compound  theory  work per unit area to rigidly separate the interface [J m-2]
1L TiS3 contacted by NbC(100)  ML-r2SCAN+rVV10  0.84
1L WSSe (S side down) contacted by Ti2CCl2  ML-r2SCAN+rVV10  0.29
1L PtS2 contacted by IrTe2  ML-r2SCAN+rVV10  0.33
1L GaSe contacted by TiC(100)  ML-r2SCAN+rVV10  0.40